C₆H₆HgCl₂N₄ [P2₁/c]; ML-HSE06; estimated electronic band gap: 3.96 eV
ordered Mg₀.₉₃₇₅Zn₀.₀₆₂₅O [P4/mmm]; ML-HSE06; estimated electronic band gap: 5.93 eV
Ag2AuF [P4/mmm]; ML-HSE06; estimated electronic band gap: 0.00 eV
Sc₃CoIrCuInSb₂ [Pm]; ML-HSE06; estimated electronic band gap: 0.00 eV
Na₃BF₆ [P4̄m2]; ML-HSE06; estimated electronic band gap: 9.08 eV
Ba3GaSb [P-1]; ML-HSE06; estimated electronic band gap: 0.00 eV
Sr₂BiPd₂S₅ [Pbam]; ML-HSE06; estimated electronic band gap: 0.39 eV
Be₂ZnCdHg₆Te₁₀ [P1̄]; ML-HSE06; estimated electronic band gap: 1.03 eV
C16H6S6 [C2/c]; ML-HSE06; estimated electronic band gap: 2.33 eV
Cs3K2Ti5Co5H30 [P1]; ML-HSE06; estimated electronic band gap: 1.44 eV
K₂Mg₂Be₂Si₃O₁₁ [Imma]; ML-HSE06; estimated electronic band gap: 6.79 eV
Sr₃Sn₂O₇ [Cmc2₁]; ML-HSE06; estimated electronic band gap: 4.14 eV
LiIn₂F₇ [Cmmm]; ML-HSE06; estimated electronic band gap: 6.24 eV
Li2MgCaF6 [P21/c]; ML-HSE06; estimated electronic band gap: 9.95 eV
C₈H₁₄O₅ [P2₁]; ML-HSE06; estimated electronic band gap: 6.87 eV
Sr₃Zn₂Ga₂Ni₂O₁₁ [P1̄]; ML-HSE06; estimated electronic band gap: 2.02 eV
AcBrAtF [R3m]; ML-HSE06; estimated electronic band gap: 3.90 eV
ZnCr₄Ga₄Cu₃O₁₆ [P1̄]; ML-HSE06; estimated electronic band gap: 2.72 eV
YNb2VO8 [P21212]; ML-HSE06; estimated electronic band gap: 2.53 eV
NaLiMgGeS4 [Pc]; ML-GW (G₀W₀@r2SCAN); estimated electronic band gap: 4.95 eV
KNaMgGeO₄ [I4̄]; ML-HSE06; estimated electronic band gap: 5.30 eV
BiLi₇Te₂₀ [Cm]; ML-G0W0 with spin-orbit coupling; estimated electronic band gap: 0.68 eV
KCdAlSb₂ [Pnma]; ML-HSE06+D3; estimated electronic band gap: 0.73 eV
InAsSe₃ [Pnma]; ML-HSE06; estimated electronic band gap: 1.03 eV
Rb₂IF₇ [C2/c]; ML-HSE06; estimated electronic band gap: 5.15 eV
Li₂Ni₃Cr₄F₂₀ [P2₁/c]; ML-HSE06; estimated electronic band gap: 4.88 eV
NiFe₂Cl₆ [Pnnm]; ML-HSE06; estimated electronic band gap: 3.40 eV
K₂YHf₂O₂N₃ [R3̄m]; ML-HSE06; estimated electronic band gap: 3.05 eV
Al4Si5C7 [Imma]; ML-HSE06+D3; estimated electronic band gap: 0.99 eV
Mn3SiSe5 [P-1]; ML-GW (G₀W₀@r2SCAN); estimated electronic band gap: 1.90 eV
C2H6MnO6S [Fddd]; ML-HSE06; estimated electronic band gap: 5.93 eV
Al₃Cd₄Ag₃Hg₂S₁₂ [I4̄]; ML-GW (G₀W₀@HSE06); estimated electronic band gap: 2.53 eV